# Output of a DFT surrogate (not calculations)

[ML-r2SCAN meta-GGA] Pt2Sc2Si in C2/c: real relative permittivity (n² − k²) at 633 nm = -1.1
[ML-r2SCAN meta-GGA] CoCrYSi in F-43m: real relative permittivity (n² − k²) at 633 nm = 8.5
[ML-r²SCAN+rVV10] NiScY5Te5 in P-62m: real relative permittivity (n² − k²) at 633 nm = 4.5
[ML-r2SCAN meta-GGA] SnSbPdAu in P4/nmm: real relative permittivity (n² − k²) at 633 nm = -16.7
[ML-r2SCAN meta-GGA] RhZn2Ge in I4/mmm: real relative permittivity (n² − k²) at 633 nm = 5.1
[ML-r2SCAN meta-GGA] NiSc3O in Cmcm: real relative permittivity (n² − k²) at 633 nm = -0.5
[ML-r2SCAN meta-GGA] Re2Co2LaN in I4/mmm: real relative permittivity (n² − k²) at 633 nm = 4.0
[ML-r2SCAN meta-GGA] Fe3InZn5 in P6/mmm: real relative permittivity (n² − k²) at 633 nm = -2.4
[ML-r2SCAN meta-GGA] Zn2RhMgBa in P4/mmm: real relative permittivity (n² − k²) at 633 nm = 5.4
[ML-r2SCAN meta-GGA] Zr8Ni3Pd3Rh2 in R-3m: real relative permittivity (n² − k²) at 633 nm = -2.7
[ML-r2SCAN meta-GGA] Sc4Rh2GeIn in R-3m: real relative permittivity (n² − k²) at 633 nm = 2.3
[ML-r2SCAN meta-GGA] Cu6TmCa2Ge6 in Fmmm: real relative permittivity (n² − k²) at 633 nm = 1.0